Estimates for ideal, clean interfaces

Calculations on R-3m RbLaO2(10-14) on I41/a SrMoO4(001) with ML-estimated r2SCAN+rVV10 yield a work of separation of 0.69 J/m².

Calculations on CaCu5-type YCo₅(112̄1) covered by tetragonal Ta₂Ni(110) with ML-estimated r2SCAN+rVV10 yield a work of separation of 4.71 J/m².

With ML-estimated r2SCAN+rVV10, we obtain for rhombohedral KLaTe₂(0001) covered by rhombohedral SrSn₂As₂(0001) (remark: this method failed a lab check: work of separation) a work of separation of 0.25 J/m².

With ML-estimated r2SCAN+rVV10, we obtain for Pnma Ni2Si(100) on I41/a CaMoO4(112) (remark: this method failed a lab check: work of separation) a work of separation of 1.19 J/m².